Surrogate-model predictions

monoclinic HfO2, B_Hf-O_i complex; ML-estimated HSE06; binding energy, neutral complex from neutral partners 1.45 eV
4H-SiC, single Te atom replacing Si and As occupying one Si site side by side; ML-estimated HSE06; charge-conserving binding energy for As_Si(+1) + Te_Si(+1) → As_Si–Te_Si(+2) -0.38 eV
wurtzite GaN, one Li atom in place of a host Ga atom and the K_Ga substitutional defect on neighbouring sites; surrogate HSE06; neutral-state association energy 2.37 eV